Machine-learning estimates, not calculations

Calculations on a hafnium atom occupying an aluminum site paired with a chlorine interstitial in alpha-Al2O3 with surrogate HSE06 (remark: shallow levels aren't counted) yield a transition level above valence band (+1/0) of 3.72 eV. Calculations on I(i)^+1 in monoclinic ZrO2 with ML-predicted HSE06 yield a kinetic barrier to long-range diffusion of 1.83 eV. Calculations on an interstitial K atom as a nearest neighbour of Te on the O sublattice in c-In2O3 with ML-estimated HSE06 (remark: shallow levels aren't counted) yield a ε(+5/+3) above the valence band maximum of 0.5 eV. Calculations on the Sn-on-Si substitution next to one Be atom in place of a host Si atom in β-Si3N4 with ML-predicted HSE06 yield a binding energy at E_F = mid-gap of 0.13 eV.